# Values estimated by a neural network for possibly hypothetical materials

ML-r2SCAN meta-GGA gives FePd8Ag2 (C2/m) a plasma energy ħω_p of 4.26 eV.